According to ML-r2SCAN with hybrid band edges, amorphous Sc0.7Zr0.3O1.65 on 4H-SiC (remark: a learned potential made the glass; this method failed a lab check) has an electron barrier from 4H-SiC into Sc₀.₇Zr₀.₃O₁.₆₅ of 0.5 eV.

At the ML-r2SCAN with hybrid band edges level, AlGaO₃ in contact with GaAs (remark: a learned potential made the glass; this method failed a lab check) shows an electron barrier from GaAs into AlGaO₃ of 0.8 eV.

According to ML-r2SCAN with hybrid band edges, amorphous Ba0.5Nb0.5O1.27N0.32 on 4H-SiC (remark: a learned potential made the glass; this method failed a lab check) has an electron barrier from 4H-SiC into Ba₀.₅Nb₀.₅O₁.₂₇N₀.₃₂ of 0.0 eV.

At the ML-r2SCAN with hybrid band edges level, amorphous Sn0.6Hf0.4O2 on GaN (remark: a learned potential made the glass; this method failed a lab check) shows an electron barrier from GaN into Sn₀.₆Hf₀.₄O₂ of -0.3 eV.

At the ML-r2SCAN with hybrid band edges level, B₀.₈Ba₀.₂O₁.₀₂N₀.₂₅ in contact with GaN (remark: a learned potential made the glass; this method failed a lab check) shows an electron barrier from GaN into B₀.₈Ba₀.₂O₁.₀₂N₀.₂₅ of 3.2 eV.

At the ML-r2SCAN with hybrid band edges level, Si₀.₇Ga₀.₃O₁.₁₃N₀.₄₈ in contact with SiGe₃ (remark: a learned potential made the glass; this method failed a lab check) shows an electron barrier from SiGe₃ into Si₀.₇Ga₀.₃O₁.₁₃N₀.₄₈ of 2.3 eV.

According to ML-r2SCAN with hybrid band edges, Ti₀.₈Zr₀.₂O₂ in contact with 4H-SiC (remark: a learned potential made the glass; this method failed a lab check) has an electron barrier from 4H-SiC into Ti₀.₈Zr₀.₂O₂ of -0.4 eV.

According to ML-r2SCAN with hybrid band edges, amorphous In0.8Y0.2O1.5 on 4H-SiC (remark: a learned potential made the glass; this method failed a lab check) has an electron barrier from 4H-SiC into In₀.₈Y₀.₂O₁.₅ of -1.8 eV.

At the ML-r2SCAN with hybrid band edges level, amorphous Ti0.5Y0.5O1.27N0.32 on Ge7Sn (remark: a learned potential made the glass; this method failed a lab check) shows an electron barrier from Ge₇Sn into Ti₀.₅Y₀.₅O₁.₂₇N₀.₃₂ of 2.0 eV.

At the ML-r2SCAN with hybrid band edges level, Si₀.₉Y₀.₁O₁.₉₅ in contact with 4H-SiC (remark: a learned potential made the glass; this method failed a lab check) shows an electron barrier from 4H-SiC into Si₀.₉Y₀.₁O₁.₉₅ of 2.7 eV.

According to ML-r2SCAN with hybrid band edges, Sr₀.₇Hf₀.₃O₁.₃ in contact with 4H-SiC (remark: a learned potential made the glass; this method failed a lab check) has an electron barrier from 4H-SiC into Sr₀.₇Hf₀.₃O₁.₃ of -0.2 eV.

According to ML-r2SCAN with hybrid band edges, B₂Zn₂O₅ in contact with 4H-SiC (remark: a learned potential made the glass; this method failed a lab check) has an electron barrier from 4H-SiC into B₂Zn₂O₅ of 0.3 eV.

At the ML-r2SCAN with hybrid band edges level, Sc₀.₆Nb₀.₄Se₁.₉ in contact with InAs (remark: a learned potential made the glass; this method failed a lab check) shows an electron barrier from InAs into Sc₀.₆Nb₀.₄Se₁.₉ of 2.0 eV.

At the ML-r2SCAN with hybrid band edges level, Ga₀.₇Hf₀.₃O₁.₆₅ in contact with ML MoS₂ (remark: a learned potential made the glass; this method failed a lab check) shows an electron barrier from MoS₂ into Ga₀.₇Hf₀.₃O₁.₆₅ of 0.9 eV.

According to ML-r2SCAN with hybrid band edges, TmYO₃ in contact with GaN (remark: a learned potential made the glass; this method failed a lab check; 4f levels left out) has an electron barrier from GaN into TmYO₃ of 1.4 eV.

According to ML-r2SCAN with hybrid band edges, Ga₀.₆Be₀.₄O₁.₁₁N₀.₁₂ in contact with GaN (remark: a learned potential made the glass; this method failed a lab check) has an electron barrier from GaN into Ga₀.₆Be₀.₄O₁.₁₁N₀.₁₂ of 1.0 eV.